# Properties predicted by machine learning for possibly hypothetical materials (not first-principles results)

We ran ML-r2SCAN meta-GGA on DyPd₄In₄ in P6₃/mmc and found that its absorption cross section per unit volume of a small sphere in water from 400 to 700 nm is 21.3 μm²/μm³.